{"compound": "monolayer ZrSe3 on ZrC(100)", "method": "ML-r2SCAN+rVV10", "unrelaxed work of separation [J/m²]": 1.00}
{"compound": "Au(110)/ML GaSe junction", "method": "ML-r2SCAN+rVV10", "unrelaxed work of separation [J/m²]": 0.59}
{"compound": "Pb(110)/ML arsenene junction", "method": "ML-r2SCAN+rVV10", "unrelaxed work of separation [J/m²]": 0.42}
{"compound": "NiAl(110)/ML WSSe (Se side down) junction", "method": "ML-r2SCAN+rVV10", "unrelaxed work of separation [J/m²]": 0.45}
{"compound": "RuAl(110)/ML HfS2 junction", "method": "ML-r2SCAN+rVV10", "unrelaxed work of separation [J/m²]": 1.61}
{"compound": "Al(100)/ML SnS2 junction", "method": "ML-r2SCAN+rVV10", "unrelaxed work of separation [J/m²]": 7.55}
{"compound": "Au(111)/ML WSi2N4 junction", "method": "ML-r2SCAN+rVV10", "unrelaxed work of separation [J/m²]": 0.49}
{"compound": "Zr(0001)/ML Sb2Te3 junction", "method": "ML-r2SCAN+rVV10", "unrelaxed work of separation [J/m²]": 3.86}
{"compound": "TaS2/ML MoS2 junction", "method": "ML-r2SCAN+rVV10", "unrelaxed work of separation [J/m²]": 0.32}
{"compound": "PdBi2/ML Sb2Te3 junction", "method": "ML-r2SCAN+rVV10", "unrelaxed work of separation [J/m²]": 0.37}
{"compound": "Mo(100)/ML PtS2 junction", "method": "ML-r2SCAN+rVV10", "unrelaxed work of separation [J/m²]": 4.59}
{"compound": "TiN(100)/ML WS2 junction", "method": "ML-r2SCAN+rVV10", "unrelaxed work of separation [J/m²]": 0.66}
{"compound": "IrTe2/ML HfS2 junction", "method": "ML-r2SCAN+rVV10", "unrelaxed work of separation [J/m²]": 0.26}
{"compound": "Ir(111)/ML PbI2 junction", "method": "ML-r2SCAN+rVV10", "unrelaxed work of separation [J/m²]": 0.45}
{"compound": "Ni(111)/ML GaTe junction", "method": "ML-r2SCAN+rVV10", "unrelaxed work of separation [J/m²]": 1.14}
{"compound": "monolayer HfS2 on Ir(100)", "method": "ML-r2SCAN+rVV10", "unrelaxed work of separation [J/m²]": 2.03}
{"compound": "HfTe2/ML antimonene junction", "method": "ML-r2SCAN+rVV10", "unrelaxed work of separation [J/m²]": 0.22}
{"compound": "monolayer Bi2Se3 on IrTe2", "method": "ML-r2SCAN+rVV10", "unrelaxed work of separation [J/m²]": 0.29}
{"compound": "TiSe2/ML phosphorene junction", "method": "ML-r2SCAN+rVV10", "unrelaxed work of separation [J/m²]": 0.29}
{"compound": "Bi(0001)/ML PdS2 junction", "method": "ML-r2SCAN+rVV10", "unrelaxed work of separation [J/m²]": 0.35}
{"compound": "Sb(01-12)/ML GaSe junction", "method": "ML-r2SCAN+rVV10", "unrelaxed work of separation [J/m²]": 0.29}
{"compound": "monolayer SnSe on Tl(0001)", "method": "ML-r2SCAN+rVV10", "unrelaxed work of separation [J/m²]": 0.54}
{"compound": "TiSe2/ML InSe junction", "method": "ML-r2SCAN+rVV10", "unrelaxed work of separation [J/m²]": 0.24}
{"compound": "PdBi2/ML ZrSe2 junction", "method": "ML-r2SCAN+rVV10", "unrelaxed work of separation [J/m²]": 0.46}
{"compound": "monolayer PtS2 on Ru(0001)", "method": "ML-r2SCAN+rVV10", "unrelaxed work of separation [J/m²]": 2.04}
{"compound": "Ag(111)/ML Sb2Te3 junction", "method": "ML-r2SCAN+rVV10", "unrelaxed work of separation [J/m²]": 0.83}
{"compound": "monolayer Bi2Te3 on In(001)", "method": "ML-r2SCAN+rVV10", "unrelaxed work of separation [J/m²]": 0.42}
{"compound": "Ag(100)/ML WSi2N4 junction", "method": "ML-r2SCAN+rVV10", "unrelaxed work of separation [J/m²]": 0.43}
{"compound": "Sb(0001)/ML WSSe (Se side down) junction", "method": "ML-r2SCAN+rVV10", "unrelaxed work of separation [J/m²]": 0.25}
{"compound": "monolayer PtSe2 on Ga(010)", "method": "ML-r2SCAN+rVV10", "unrelaxed work of separation [J/m²]": 0.87}
{"compound": "IrTe2/ML ZrNCl junction", "method": "ML-r2SCAN+rVV10", "unrelaxed work of separation [J/m²]": 0.22}
{"compound": "Rh(100)/ML MoSSe (Se side down) junction", "method": "ML-r2SCAN+rVV10", "unrelaxed work of separation [J/m²]": 1.57}